Estimates from a network trained on simulations for real and hypothetical materials (not simulated directly)

ML-r²SCAN with HSE06 band edges predicts that Ni on Cu's site in Cu3SnP7 [P21/m] (in the growth that favours it most) (remark: further charges may be stable) has a defect formation enthalpy with the Fermi energy at midgap of 0.75 eV.
ML-r²SCAN with HSE06 band edges predicts that a zirconium-on-barium antisite (Zr_Ba) in barium zirconium borate [P312] (at the allowed chemical potentials that minimize its formation energy) (remark: further charges may be stable) has a defect formation enthalpy with the Fermi energy at midgap of 1.28 eV.
ML-r²SCAN+rVV10 with HSE06 band edges gives hydrogen in an interstitial position (H_i) in Be2Te7Cl6 [Pnnm] (at the allowed chemical potentials that minimize its formation energy) (remark: further charges may be stable) a defect formation enthalpy with the Fermi energy at midgap of 1.31 eV.
an ML model of the study of a defect (r²SCAN, against HSE06's band edges) predicts that interstitial H in TaBO4 [I41/amd] (remark: further charges may be stable) has an E_form (mid-gap Fermi level, growth conditions favoring the defect) of 1.31 eV.
ML-r²SCAN+rVV10 with HSE06 band edges gives nitrogen incorporated on the oxygen sublattice (N_O) in KScTeO [Cc] (at the allowed chemical potentials that minimize its formation energy) (remark: further charges may be stable) a defect formation enthalpy with the Fermi energy at midgap of 0.52 eV.
ML-r²SCAN with HSE06 band edges gives silicon incorporated on the beryllium sublattice (Si_Be) in Y3Be9In3C3N8 [I-4] (at the allowed chemical potentials that minimize its formation energy) (remark: further charges may be stable) a defect formation enthalpy with the Fermi energy at midgap of 1.18 eV.
ML-r²SCAN+rVV10 with HSE06 band edges predicts that hydrogen in an interstitial position (H_i) in InSiTe3 [P-31m] (at the allowed chemical potentials that minimize its formation energy) (remark: further charges may be stable) has a defect formation enthalpy with the Fermi energy at midgap of 1.37 eV.
ML-r²SCAN with HSE06 band edges gives Sr on Ag's site in AgZn2InS4 [I-42m] (in the growth that favours it most) (remark: further charges may be stable) a defect formation enthalpy with the Fermi energy at midgap of 1.44 eV.
ML-r²SCAN with HSE06 band edges predicts that interstitial calcium (Ca_i) in brownmillerite dicalcium aluminate (at the allowed chemical potentials that minimize its formation energy) (remark: further charges may be stable) has a defect formation enthalpy with the Fermi energy at midgap of 2.52 eV.
ML-r²SCAN+rVV10 with HSE06 band edges predicts that a selenium-on-bismuth antisite (Se_Bi) in TbBiSe3 [R3m] (at the allowed chemical potentials that minimize its formation energy) (remark: further charges may be stable) has a defect formation enthalpy with the Fermi energy at midgap of 0.97 eV.
ML-r²SCAN with HSE06 band edges predicts that molybdenum incorporated on the phosphorus sublattice (Mo_P) in bismuth phosphate [I41/a] (at the allowed chemical potentials that minimize its formation energy) (remark: further charges may be stable) has a defect formation enthalpy with the Fermi energy at midgap of 0.04 eV.
ML-r²SCAN with HSE06 band edges predicts that fluorine incorporated on the oxygen sublattice (F_O) in LiMgCdGaO4 [P2/m] (at the allowed chemical potentials that minimize its formation energy) (remark: further charges may be stable) has a defect formation enthalpy with the Fermi energy at midgap of -0.25 eV.